Machine-learning estimates, not calculations

Compound; Method; Remark; Work of separation [J/m²]
cubic C(111) covered by cubic ZrRu(111); ML-estimated r2SCAN+rVV10; this method failed a lab check: work of separation; 5.5
cubic YZn(111) covered by orthorhombic AuSn4(001); ML-estimated r2SCAN+rVV10; -; 2.6
tetragonal TeO2(110) covered by CrB-type TaB(010); ML-estimated r2SCAN+rVV10; this method failed a lab check: work of separation; 3.7
P-4m2 InGaP2(100) [zincblende (110)] on I4/mmm Sm2O2Te(103); ML-estimated r2SCAN+rVV10; -; 0.7
cubic LaCd(110) covered by orthorhombic Ru2Si(100); ML-estimated r2SCAN+rVV10; -; 3.6
MAX-phase Ti2GaN(0001) covered by L12 VIr3(100); ML-estimated r2SCAN+rVV10; -; 6.7
hexagonal Ti(10-11) covered by β′-NbRu(101); ML-estimated r2SCAN+rVV10; -; 4.6
FeB-structured TiB(210)/Ga(010) interface; ML-estimated r2SCAN+rVV10; this method has passed no lab check, and failed one on pairs that react; 2.9
Fm-3m HfC(100) on I-42d AgGaTe2(101); ML-estimated r2SCAN+rVV10; this method failed a lab check: work of separation; 0.8
I-4 Zr3Te(110) on Pnma CaZrO3(001); ML-estimated r2SCAN+rVV10; this method failed a lab check: work of separation; 2.1
α-Cr2O3(0001) covered by rhombohedral InF3(0001); ML-estimated r2SCAN+rVV10; -; 1.4
orthorhombic CaTi2O4(010) covered by tetragonal MoO2(100); ML-estimated r2SCAN+rVV10; -; 2.2
rhombohedral Bi2Te2Se(0001) covered by C49 ZrSi2(021); ML-estimated r2SCAN+rVV10; this method failed a lab check: work of separation; 0.5
hexagonal MoS2(0001) covered by rhombohedral RbTbSe2(0001); ML-estimated r2SCAN+rVV10; -; 0.3
calcite-structured MgCO3(10−14)/Re(0001) interface; ML-estimated r2SCAN+rVV10; this method failed a lab check: a work of adhesion's change between two substrates; 0.7
cubic YH2(111) covered by L12 NbRh3(100); ML-estimated r2SCAN+rVV10; -; 2.9